Estimates, from a fitted model

Columns: ML-estimated highest phonon frequency [cm^-1]; ML-estimated bulk modulus B [GPa]; ML-estimated polycrystalline shear modulus [GPa]; ML-estimated enthalpy of formation ΔH_f [eV/atom]
RhKF₄ = 561 55 25.0 -2.28
Au(ClO3)3 = 1230 13.8 8.2 -0.07
MnC₂ = 1524 125 58 0.30
Y₀.₀₆Sm₀.₉₄AsO₄ = 864 136 56 -2.70
Tl₂SiCl₆ = 498 16.8 7.6 -1.31
FeCoAl₂Se₅ = 399 40.9 21.1 -0.74
Ba₄O₃ = 308 37.2 11.2 -2.39
monoclinic Gd₅O₁₀S₂Br₃ (C2/m) = 957 77 32.3 -2.89
CsGa8 = 235 45.9 26.8 -0.14
cubic TaN₀.₆₂S₀.₄ (Fm-3m) = 574 244 108 -1.06
CaIr₀.₇Rh₀.₃O₃ = 682 169 61 -1.96
Mg₂As₁.₈₁P₀.₁₉O₇ = 1079 107 54 -2.23
InZn₂SbO₆ = 709 174 69 -1.81
TaYN₆O₁₃ = 1596 26.4 14.9 -1.04
CoMn₃Ag₂O₈ = 654 143 44.3 -1.49
NaGaH₂CO₅ = 3116 48.6 26.7 -1.71
monoclinic Hf₆MnKCs₂Br₆ (P2₁/c) = 256 32.7 17.4 -1.18
PtCuS₂ = 378 101 31.8 -0.35
Na13FeIn2O11 = 594 61 26.7 -1.66
SiC0.995O0.005 = 877 222 189 -0.37
ZnC6 = 1537 138 103 0.15
BiCoV = 256 109 49.7 -0.04
Cs₆Ge₂O₇ = 725 32.8 11.5 -1.94
Co₃Y₂Si₂ = 375 119 69 -0.68